Surrogate-model predictions

ML-estimated r2SCAN+rVV10 run on I4/mcm W5Si3(110) on P-3m1 Ho2O2Se(0001) (remark: this method failed a lab check: work of separation) finished: separation work = 1.86 J m-2
ML-estimated r2SCAN+rVV10 run on P63/mmc Tl(0001) on R-3m HgIn(11-20) finished: separation work = 0.93 J m-2
ML-estimated r2SCAN+rVV10 run on hexagonal Zr5Al3C(10-10)/perovskite YScO3(100) (remark: this method failed a lab check: work of separation) finished: separation work = 1.95 J m-2
ML-estimated r2SCAN+rVV10 run on α-B6O(10-11)/antifluorite Na2Te(111) finished: separation work = 1.18 J m-2
ML-estimated r2SCAN+rVV10 run on rhombohedral NiS(11-20)/monoclinic Ba3As14(010) (remark: this method failed a lab check: work of separation) finished: separation work = 0.72 J m-2
ML-estimated r2SCAN+rVV10 run on hexagonal YCu5(0001)/hexagonal Ru(0001) finished: separation work = 4.17 J m-2
ML-estimated r2SCAN+rVV10 run on cubic YPd3(100)/pyroxene-type BiGaO3(010) (remark: this method failed a lab check: work of separation) finished: separation work = 1.34 J m-2
ML-estimated r2SCAN+rVV10 run on hexagonal ZnO(10-10)/chalcopyrite AgAlTe2(101) finished: separation work = 0.88 J m-2